Surrogate-model predictions

{"compound": "MgO", "space_group": "Fm-3m", "system": "interstitial K atom paired with an interstitial vanadium atom", "method": "ML-estimated DFT-HSE06", "pair binding energy (K_i⁺¹ + vanadium_i⁰ -> (K_i–vanadium_i)⁺¹, > 0 is attractive) [eV]": 0.28}
{"compound": "wurtzite GaN", "system": "nearest-neighbor pair of an extra, interstitial lithium atom and a tin atom occupying a gallium site", "method": "ML-predicted HSE06", "pair binding energy at total charge +2 [eV]": -0.45}
{"compound": "diamond cubic Si", "space_group": "Fd-3m", "system": "one Ti atom in place of a host Si atom adjacent to a vacant Si site", "method": "ML-estimated HSE06", "binding energy of the neutral pair [eV]": 1.21}
{"compound": "4H-SiC", "system": "interstitial C beside In substituting for C", "method": "ML-predicted HSE06", "binding energy (attraction positive) for In_C(0) + C_i(+2) → In_C–C_i(+2) [eV]": 2.03}
{"compound": "wurtzite AlN", "space_group": "P63mc", "system": "Y_Al substitutional defect and Fe occupying one Al site on neighbouring sites", "method": "surrogate HSE06", "fixed-charge binding energy (q = +1) [eV]": 0.23}
{"compound": "h-BN", "system": "Hf on B's site next to interstitial H", "method": "estimated HSE06", "energy gain upon Hf_B(0) + H_i(-1) → Hf_B–H_i(-1) [eV]": 1.31}
{"compound": "monoclinic HfO2", "space_group": "P21/c", "system": "first-neighbour pair formed by a single Be interstitial and Nb occupying one Hf site", "method": "estimated HSE06", "neutral binding energy [eV]": 0.47}
{"compound": "InGaZnO4", "space_group": "P2/m", "system": "Ca_Ga substitution paired with Hf replacing a Zn atom, an ordered alloy", "method": "ML-predicted HSE06", "binding energy (positive if they attract) (between neutral defects) [eV]": 3.26}
{"compound": "3C-GaP", "system": "nearest-neighbor pair of a P vacancy and a Se_P substitution", "method": "estimated HSE06", "binding energy for Se_P(+1) + v_P(-1) → Se_P–v_P(0) [eV]": 0.61}
{"compound": "α-Al2O3", "space_group": "R-3c", "system": "W on Al's site next to interstitial Co", "method": "estimated HSE06", "equilibrium binding energy at the conduction band's bottom [eV]": 1.46}
{"compound": "monoclinic ZrO2", "space_group": "P21/c", "system": "N_O-W_Zr complex", "method": "ML-estimated HSE06", "binding energy with pair and constituents neutral [eV]": 2.73}
{"compound": "rutile SnO2", "system": "substitutional Ge on the Sn site next to the Cd_Sn substitutional defect", "method": "ML-HSE06", "binding energy (attraction positive) for Cd_Sn(-2) + Ge_Sn(0) → Cd_Sn–Ge_Sn(-2) [eV]": 0.16}
{"compound": "rhombohedral LaAlO3", "system": "iodine on the oxygen site paired with interstitial beryllium", "method": "surrogate HSE06", "binding energy (positive if they attract) (I_O(+1) + Be_i(0) → I_O–Be_i(+1)) [eV]": 0.44}
{"compound": "A-La2O3", "system": "one Al atom in place of a host La atom and Mg substituting for La side by side", "method": "ML-HSE06", "charge-conserving binding energy for Al_La(0) + Mg_La(-1) → Al_La–Mg_La(-1) [eV]": 0.18}
{"compound": "β-Ga2O3", "system": "Cl-on-O substitution adjacent to Mo at a site normally held by Ga", "method": "estimated HSE06", "binding energy (positive if they attract) (between neutral defects) [eV]": 0.02}
{"compound": "zinc-blende GaAs", "system": "interstitial Na paired with the S_As substitutional defect at nearest-neighbour distance", "method": "ML-HSE06", "binding energy (Fermi level at mid-gap) [eV]": -0.42}
{"compound": "orthorhombic Si2N2O", "system": "B on Si's site next to interstitial Ni", "method": "ML-predicted HSE06", "energy released by the reaction B_Si(-1) + Ni_i(0) → B_Si–Ni_i(-1) [eV]": 0.33}
{"compound": "bixbyite In2O3", "system": "Fe_In-Hf_In complex", "method": "ML-estimated HSE06", "binding energy with the Fermi level at the conduction band's bottom [eV]": 0.5}
{"compound": "alpha-quartz SiO2", "system": "F interstitial as a nearest neighbour of substitutional As on the O site", "method": "surrogate HSE06", "binding energy (positive if they attract) (As_O(+3) + F_i(+1) → As_O–F_i(+4)) [eV]": 3.44}
{"compound": "litharge-type SnO", "system": "Mg on Sn's site next to Sc on Sn's site", "method": "estimated HSE06", "binding energy at E_F = the conduction band's bottom [eV]": -0.05}
{"compound": "zinc-blende InP", "system": "single Zn atom replacing In and the I-on-P substitution side by side", "method": "surrogate HSE06", "binding energy for I_P(+2) + Zn_In(-1) → I_P–Zn_In(+1) [eV]": 0.95}
{"compound": "Cu2O", "space_group": "Pn-3m", "system": "F_O-Na_Cu complex", "method": "ML-predicted HSE06", "binding energy at E_F = the conduction band's bottom [eV]": 0.42}
{"compound": "zinc-blende SiGe", "space_group": "F-43m", "system": "Au_Ge-N_i complex, an ordered alloy", "method": "ML-estimated HSE06", "binding energy (positive if they attract) (Fermi level at the valence band's top) [eV]": 0.87}
{"compound": "cubic Y2O3", "space_group": "Ia-3", "system": "complex of a Cu interstitial and a Na interstitial", "method": "ML-predicted HSE06", "neutral binding energy [eV]": 1.33}